Estimated by a model fitted to DFT

I-42d MgGeP2(110) on I-42d ZnGeP2(101) | ML-r2SCAN+rVV10 | work of separation per unit area: 1.26 J m⁻²
P4/mmm PdHg(110) on Pm-3n Nb3Pt(111) | ML-r2SCAN+rVV10 | work of separation per unit area: 2.98 J m⁻²
MnPd(110) [P4/mmm] grown on TlInSe2(110) [I4/mcm] | ML-r2SCAN+rVV10 (remark: this method failed a lab check: work of separation) | work of separation per unit area: 1.43 J m⁻²
NbN(10-10) [P-6m2] grown on Ir(100) [Fm-3m] | ML-r2SCAN+rVV10 | work of separation per unit area: 3.16 J m⁻²
TiW(100) [Fd-3m] [bcc (100)] grown on TiRu(110) [Pm-3m] | ML-r2SCAN+rVV10 | work of separation per unit area: 4.35 J m⁻²
C2/m Nb6C5(11-1) on R-3m Y2C(0001) | ML-r2SCAN+rVV10 | work of separation per unit area: 2.88 J m⁻²
Pd3B(001) [Pnma] grown on Nb4AlC3(0001) [P6_3/mmc] | ML-r2SCAN+rVV10 | work of separation per unit area: 4.1 J m⁻²
ZrC(100) [Fm-3m] grown on Zr9S2(001) [I4_1/amd] | ML-r2SCAN+rVV10 | work of separation per unit area: 2.76 J m⁻²
Ca(100) [Fm-3m] grown on CaI2(0001) [P-3m1] | ML-r2SCAN+rVV10 (remark: this method failed a lab check: work of separation) | work of separation per unit area: 0.18 J m⁻²
Rh2P(111) [Fm-3m] grown on Pt2Si3(0001) [P6_3/mmc] | ML-r2SCAN+rVV10 | work of separation per unit area: 3.57 J m⁻²
Ni3Ge(111) [Pm-3m] grown on InF3(01-12) [R-3c] | ML-r2SCAN+rVV10 (remark: this method failed a lab check: work of separation) | work of separation per unit area: 0.73 J m⁻²
Nb(110) [Im-3m] grown on MgGeAs2(001) [I-42d] | ML-r2SCAN+rVV10 (remark: this method failed a lab check: work of separation) | work of separation per unit area: 2.8 J m⁻²
MoTe2(001) [P2_1/m] grown on Ti3InN(100) [Pm-3m] | ML-r2SCAN+rVV10 | work of separation per unit area: 1.28 J m⁻²
TiRe(111) [Pm-3m] grown on GeTe(11-20) [R3m] | ML-r2SCAN+rVV10 (remark: this method failed a lab check: work of separation) | work of separation per unit area: 3.3 J m⁻²
P-3m1 MgO2H2(0001) on Pnma YScO3(100) | ML-r2SCAN+rVV10 | work of separation per unit area: 0.79 J m⁻²
TiIr3(110) [Pm-3m] grown on Nb3Sn(110) [Pm-3n] | ML-r2SCAN+rVV10 | work of separation per unit area: 5.97 J m⁻²
I41/amd Mo2N(001) on Pbcn Rh2S3(100) | ML-r2SCAN+rVV10 (remark: this method failed a lab check: work of separation) | work of separation per unit area: 2.43 J m⁻²
Ni3P(100) [I-4] grown on Ir3Ge7(100) [Im-3m] | ML-r2SCAN+rVV10 | work of separation per unit area: 2.99 J m⁻²
Pm-3m RuAl(110) on P-62m CaAgAs(10-10) | ML-r2SCAN+rVV10 (remark: this method failed a lab check: work of separation) | work of separation per unit area: 2.43 J m⁻²
Cu(110) [Fm-3m] grown on Fe2O3(01-12) [R-3c] | ML-r2SCAN+rVV10 (remark: this method failed a lab check: work of separation) | work of separation per unit area: 1.55 J m⁻²
Bi(0001) on N-ended Ti3AlN(001) (antiperovskite structure) | ML-r2SCAN+rVV10 (remark: this method has passed no lab check, and failed one on pairs that react) | interface separation energy: 1.45 J m⁻²
ErAs(100) [Fm-3m] grown on TiN(100) [Fm-3m] | ML-r2SCAN+rVV10 | work of separation per unit area: 1.06 J m⁻²
FeRh(100) [Pm-3m] grown on 6H SiC(10-10) | ML-r2SCAN+rVV10 (remark: this method failed a lab check: work of separation) | work of separation per unit area: 4.61 J m⁻²
PtS2(0001) [P-3m1] grown on YOF(0001) [R-3m] | ML-r2SCAN+rVV10 | work of separation per unit area: 0.27 J m⁻²